Estimated by a model fitted to DFT

cubic LuMg (100) covered by cubic TiIr<sub>3</sub> (110)
functional: surrogate r2SCAN+rVV10
ideal work of separation: 5.59 J m-2

SiO<sub>2</sub> (100) [P4<sub>1</sub>2<sub>1</sub>2] covered by rhombohedral HgIn (01-12)
functional: surrogate r2SCAN+rVV10
remark: this method failed a lab check: work of separation
ideal work of separation: 1.55 J m-2

rhombohedral Ba<sub>3</sub>As<sub>2</sub>O<sub>8</sub> (0001) covered by rhombohedral Al<sub>4</sub>C<sub>3</sub> (0001)
functional: surrogate r2SCAN+rVV10
ideal work of separation: 0.54 J m-2

trigonal CuScS<sub>2</sub> (11-20) covered by rhombohedral Ni<sub>3</sub>Se<sub>2</sub> (11-20)
functional: surrogate r2SCAN+rVV10
remark: this method failed a lab check: work of separation
ideal work of separation: 1.69 J m-2

cubic KBr (110) covered by tetragonal ZnSnSb<sub>2</sub> (110)
functional: surrogate r2SCAN+rVV10
ideal work of separation: 0.45 J m-2

cubic TaIr<sub>3</sub> (100) covered by cubic Ba<sub>3</sub>SnO (100)
functional: surrogate r2SCAN+rVV10
ideal work of separation: 2.79 J m-2

rhombohedral LaAlO<sub>3</sub> (01-12) covered by tetragonal LiOH (001)
functional: surrogate r2SCAN+rVV10
ideal work of separation: 1.04 J m-2

cubic TiN (100) covered by tetragonal Zr<sub>2</sub>Si (001)
functional: surrogate r2SCAN+rVV10
ideal work of separation: 3.25 J m-2

La (111) coating on YPO<sub>4</sub> (100)
functional: surrogate r2SCAN+rVV10
remark: this method failed a lab check: a work of adhesion's change between two substrates
ideal work of separation: 1.15 J m-2

P4/mmm MnPt(001) on I-42d MgSiAs2(001)
functional: surrogate r2SCAN+rVV10
remark: this method failed a lab check: work of separation
ideal work of separation: 2.37 J m-2

tetragonal SeO<sub>2</sub> (100) covered by tetragonal PtS (112)
functional: surrogate r2SCAN+rVV10
ideal work of separation: 0.61 J m-2

Hf (0001) coating on VN (001)
functional: surrogate r2SCAN+rVV10
remark: this method has passed no lab check, and failed one on pairs that react
ideal work of separation: 3.77 J m-2

cubic LaCd (111) covered by trigonal SiTe<sub>2</sub> (0001)
functional: surrogate r2SCAN+rVV10
ideal work of separation: 1.96 J m-2

cubic CdTe (100) covered by orthorhombic Nb<sub>2</sub>B<sub>3</sub> (010)
functional: surrogate r2SCAN+rVV10
remark: this method failed a lab check: work of separation
ideal work of separation: 2.07 J m-2

Pt(111) on Ti-ended Ti2AlN(0001) (211 MAX structure)
functional: surrogate r2SCAN+rVV10
remark: this method has passed no lab check, and failed one on pairs that react
ideal work of separation: 6.56 J m-2

cubic InSb (111)B covered by cubic YPt<sub>2</sub> (111)
functional: surrogate r2SCAN+rVV10
remark: this method failed a lab check: work of separation
ideal work of separation: 2.36 J m-2

tetragonal YPO<sub>4</sub> (100) covered by cubic ZrO<sub>2</sub> (111)
functional: surrogate r2SCAN+rVV10
ideal work of separation: 1.26 J m-2

orthorhombic YF<sub>3</sub> (010) covered by cubic Cr<sub>3</sub>Si (100)
functional: surrogate r2SCAN+rVV10
remark: this method failed a lab check: work of separation
ideal work of separation: 0.6 J m-2

cubic SrHg (100) covered by orthorhombic Pt<sub>3</sub>Ge<sub>2</sub> (001)
functional: surrogate r2SCAN+rVV10
ideal work of separation: 2.36 J m-2

orthorhombic ZrPtGe (001) covered by tetragonal TiAl (110)
functional: surrogate r2SCAN+rVV10
ideal work of separation: 3.67 J m-2

monoclinic NdSe<sub>2</sub> (100) covered by tetragonal ThOS (001)
functional: surrogate r2SCAN+rVV10
ideal work of separation: 0.41 J m-2

tetragonal LaSF (001) covered by cubic ScAl<sub>3</sub> (100)
functional: surrogate r2SCAN+rVV10
remark: this method failed a lab check: work of separation
ideal work of separation: 1.45 J m-2

cubic Ag (100) covered by hexagonal C (0001)
functional: surrogate r2SCAN+rVV10
ideal work of separation: 0.45 J m-2

V(110) on PdSi(011) (MnP structure)
functional: surrogate r2SCAN+rVV10
remark: this method has passed no lab check, and failed one on pairs that react
ideal work of separation: 3.91 J m-2

hexagonal C (0001) covered by TiSi<sub>2</sub> (010) [Fddd]
functional: surrogate r2SCAN+rVV10
ideal work of separation: 0.28 J m-2

hexagonal NbN (10-10) covered by cubic ThN (100)
functional: surrogate r2SCAN+rVV10
ideal work of separation: 2.74 J m-2

orthorhombic Cs<sub>2</sub>Se<sub>3</sub> (010) covered by cubic ZrN (100)
functional: surrogate r2SCAN+rVV10
remark: this method failed a lab check: work of separation
ideal work of separation: 0.87 J m-2

cubic ZnS (100) covered by cubic ThRh<sub>3</sub> (110)
functional: surrogate r2SCAN+rVV10
remark: this method failed a lab check: work of separation
ideal work of separation: 2.24 J m-2

orthorhombic MoGe<sub>2</sub> (001) covered by hexagonal SrPd<sub>5</sub> (0001)
functional: surrogate r2SCAN+rVV10
ideal work of separation: 3.6 J m-2

trigonal BiPO<sub>4</sub> (10-10) covered by hexagonal InGaO<sub>3</sub> (10-12)
functional: surrogate r2SCAN+rVV10
ideal work of separation: 1.1 J m-2

rhombohedral Y<sub>2</sub>C (0001) covered by cubic YPt<sub>2</sub> (111)
functional: surrogate r2SCAN+rVV10
ideal work of separation: 3.49 J m-2

tetragonal ZnGa<sub>2</sub>Te<sub>4</sub> (001) covered by tetragonal HfH<sub>2</sub> (101)
functional: surrogate r2SCAN+rVV10
remark: this method failed a lab check: work of separation
ideal work of separation: 1.23 J m-2